Surrogate-model predictions

Crystal; Space group; Case; Functional; Remark; Result
monoclinic ZrO2; -; one S atom in place of a host O atom next to substitutional Mg on the Zr site; surrogate HSE06; -; binding energy (positive if they attract) (between neutral defects) 3.1 eV
ferroelectric orthorhombic hafnium dioxide; -; vanadium interstitial neighboring substitutional titanium on the hafnium site; ML-estimated hybrid DFT (HSE06); shallow levels aren't counted; (0/−1) CTL above the VBM 4.37 eV
diamond-cubic Ge; -; nearest-neighbor pair of a Sb_Ge substitution and Ga replacing a Ge atom; ML-HSE06; -; binding energy of the 0 complex 0.44 eV
sapphire (Al2O3); -; substitutional Fe on the Al site next to Nb occupying one Al site; ML-estimated HSE06; shallow levels aren't counted; ε(+2/+1) above the valence band maximum 2.98 eV
BN; P63/mmc; Au migration by the interstitial mechanism, hexagonal, charge 0; ML-estimated r2SCAN; -; hopping barrier for long-range diffusion 0.24 eV
B4 ZnO; -; 1NN complex of the La-on-Zn substitution with La occupying one Zn site; ML-predicted HSE06; -; binding energy of the complex formed via La_Zn(+1) + La_Zn(+1) → La_Zn–La_Zn(+2) -0.38 eV
BAs; F-43m; interstitial Be diffusion, zinc-blende, charge 0; ML-estimated r2SCAN; -; migration energy 1.04 eV
zinc-blende ZnSe; -; C_Zn-F_i pair; estimated HSE06; -; complex binding energy, C_Zn(+2) + F_i(-1) → C_Zn–F_i(+1) 1.37 eV
monoclinic Ga2O3; -; Te_O substitution next to an extra, interstitial Fe atom; surrogate HSE06; shallow levels aren't counted; location of ε(+1/0) above the valence band edge 3.71 eV
Hf0.5Zr0.5O2 in hafnia's polar orthorhombic form, with Hf and Zr in alternate (001) planes; -; V_Hf-V_Hf complex; ML-predicted HSE06; -; E_B (neutral) 1.47 eV
zinc-blende GaAs; -; P substituting for Ga adjacent to Si on the Ga sublattice; ML-predicted HSE06; -; energy gain upon P_Ga(+2) + Si_Ga(+1) → P_Ga–Si_Ga(+3) -0.59 eV
zinc-blende SiC; -; Be_Si substitution paired with a N_i interstitial; ML-predicted HSE06; shallow levels aren't counted; ε(+2/+1) referenced to the valence band edge 0.09 eV
Si-I; -; Fe at an interstitial site in the first coordination shell of interstitial Cl; estimated HSE06; -; binding energy when E_F lies at the conduction band's bottom 0.7 eV
tetragonal SrTiO3; -; substitutional Ca on the Sr site in the first coordination shell of the Sn_Sr substitutional defect; ML-HSE06; -; pair binding energy at total charge 0 -0.08 eV
α-quartz SiO2; P3221; C_Si substitution paired with interstitial Be; ML-predicted HSE06; -; neutral complex dissociation energy 2.16 eV
ceria (CeO2); -; Al at a site normally held by Ce with a single Te atom replacing O as its nearest neighbour; ML-HSE06; -; fixed-charge binding energy (q = +7) 2.82 eV
wurtzite BeO; -; nitrogen replacing an oxygen atom paired with sodium in place of one beryllium atom; surrogate HSE06; -; fixed-charge binding energy for N_O(0) + Na_Be(-1) → N_O–Na_Be(-1) 0.4 eV
bulk 2H-WSe2; -; single Ge atom replacing W in the first coordination shell of Hf substituting for W; surrogate HSE06; -; binding energy associated with Ge_W(0) + Hf_W(-1) → Ge_W–Hf_W(-1) 0.2 eV
C; Fd-3m; K atom at an interstitial site beside Au in place of one C atom; ML-HSE06; shallow levels aren't counted; location of ε(+1/0) above the valence band edge 0.95 eV
bixbyite In2O3; -; Sr substituting for In directly beside the Zn-on-In substitution; ML-HSE06; -; binding energy for all-neutral constituents 1.11 eV
wurtzite GaN; P63mc; extra Ga atom between lattice sites as a nearest neighbour of Fe on the Ga sublattice; surrogate HSE06; shallow levels aren't counted; position of the +2/0 level above the VBM 2.62 eV
bulk 2H-WS2; -; nearest-neighbour configuration of Cl substituting for S and the Mg_W substitutional defect; ML-estimated HSE06; -; energy released by the reaction Cl_S(+1) + Mg_W(-2) → Cl_S–Mg_W(-1) 1.82 eV
zincblende SiGe; -; Fe at an interstitial site next to Si-site vanadium, ordered mixed crystal; ML-HSE06; -; binding energy (positive if they attract) (vanadium_Si(-1) + Fe_i(0) → vanadium_Si–Fe_i(-1)) 0.41 eV
bixbyite Y2O3; -; substitutional Ni on the Y sublattice diffusing with a Y vacancy, q = -2; estimated HSE06; -; diffusion barrier 2.45 eV